tetraarsenic pentasulfide (P2₁/m, monoclinic), point defect O_As | an ML model of the study of a defect (r2SCAN+rVV10, against HSE06's band edges) (remark: further charges may be stable) | E_form (mid-gap Fermi level, growth conditions favoring the defect): 1.71 eV
amorphous Si54Al32La14 oxide | ML-DFT-r2SCAN (remark: a learned potential made the glass) | formation energy: -3.10 eV/atom
Ba₂In₂O₅(100) (Ima2)/Sr₂Si(001) (Pnma) stack | ML-r2SCAN+rVV10 with HSE06 band edges | ΔE_v (Ba₂In₂O₅ relative to Sr₂Si): -1.70 eV
Ac₃Hf₄O₁₂ (Im-3, cubic), (100) slab | ML-DFT-r2SCAN | surface energy per unit area: 1.21 J/m2
F-43m GaP(100) on I-4 Cu2ZnSnS4(001) | ML-r2SCAN+rVV10 (remark: this method failed a lab check) | interfacial work of separation: 2.29 J/m2
SrZn4Si2 (Cmmm), (010) surface | ML-DFT-r2SCAN | WF: 2.37 eV
Zn₃Pt on top of a-SiO₂ | ML-DFT-r2SCAN (remark: a learned potential made the glass) | work of separation with slabs frozen at the interface geometry: 0.30 J/m2
3C-metallic silver, dilute-limit Ni incorporation | ML-DFT-r2SCAN | enthalpy of solution from the pure element: 0.94 eV
Pm-3m LaPd3(110) on Fm-3m NbN(100) | ML-r2SCAN+rVV10 (remark: this method failed a lab check) | interfacial work of separation: 2.23 J/m2
Ir(111) bonded to YF₃(111) (β-YF3 type) | ML-r2SCAN+rVV10 with HSE06 band edges | Schottky barrier height for electrons: 4.87 eV
Ge₃PdSr₂ (P6/mmm, hexagonal), (20-21) slab | ML-DFT-r2SCAN | surface energy per unit area: 0.85 J/m2
ClCs₂F₄HfI (I4/mmm, tetragonal) | ML-r2SCAN+rVV10 | hole effective mass: 2.03 mₑ